Machine-learning estimates, not calculations

Formula; Space group; System; Functional; Remark; Result
zinc-blende GaAs; F-43m; S on As's site next to interstitial Li; ML-HSE06; -; pair binding energy (isolated defects minus complex) for S_{As}⁺ + Li_{i}⁺ + 2 e⁻ ⇌ (S_{As}-Li_{i})⁰ -0.03 eV
c-boron arsenide; -; nickel-molybdenum pair (Ni_{i}–Mo_{B}); surrogate HSE06; -; pair binding energy (isolated defects minus complex) for Mo_{B}⁺ + Ni_{i}⁰ ⇌ (Mo_{B}-Ni_{i})⁺ 0.25 eV
beta-silicon nitride; -; lithium-vacancy pair (Li_{i}–V_{N}); ML-estimated HSE06; shallow levels aren't counted; trap depth E_c − E_t (0/−) 1.89 eV
anatase TiO2; I41/amd; Sn on Ti's site next to a vacancy of Ti; estimated HSE06; -; pair binding energy (isolated defects minus complex) for Sn_{Ti}⁰ + V_{Ti}⁰ ⇌ (Sn_{Ti}-V_{Ti})⁰ 0.28 eV
ceria (CeO2); Fm-3m; vacancy-nickel pair (VCe–NiCe); surrogate HSE06; shallow levels aren't counted; trap level E_t − E_v (4−/5−) 2.07 eV
zinc-blende aluminum arsenide; F-43m; interstitial cobalt (Co_{i}) diffusion, q = -1; ML-predicted r2SCAN; -; migration barrier 0.66 eV
HfZrO4; Pc; Ga on Hf's site next to Si on O's site, an ordered alloy; surrogate HSE06; -; pair binding energy (isolated defects minus complex) for E_F at midgap 2.92 eV
wurtzite aluminum nitride; P63mc; carbon-tin pair (C_{i}–Sn_{Al}); estimated HSE06; -; pair binding energy (isolated defects minus complex) for neutral defects 2.15 eV
3C-silicon carbide; F-43m; migration of the Sn_{Si}–V_{Si} pair, q = +2; ML-r2SCAN; -; migration barrier 7.12 eV
hafnium oxide (HfO2); Pca21; tungsten-calcium pair (WHf–CaHf); estimated HSE06; shallow levels aren't counted; trap level E_t − E_v (2−/3−) 5.13 eV
wurtzite gallium nitride; P63mc; copper-scandium pair (Cu_{i}–Sc_{Ga}); ML-estimated HSE06; -; pair binding energy (isolated defects minus complex) for E_F at the VBM 0.28 eV
rhombohedral LaAlO3; R-3c; I on O's site next to W on Al's site; ML-predicted HSE06; -; pair binding energy (isolated defects minus complex) for I_{O}⁺ + W_{Al}⁻ ⇌ (I_{O}-W_{Al})⁰ 0.69 eV